Machine-learning estimates, not calculations

- YZn(100) (Pm-3m) grown on CaNb2O4(010) (Pbcm): ML-estimated r2SCAN+rVV10 (remark: this method failed a lab check: work of separation) W_sep 1.17 J/m²